Machine-learning estimates, not calculations

## β-Ga2O3, nearest-neighbor pair of Fe replacing a Ga atom and an Ag_Ga substitution
ML-predicted HSE06 results
remark: shallow levels aren't counted
transition level below conduction band (0/-1): 2.67 eV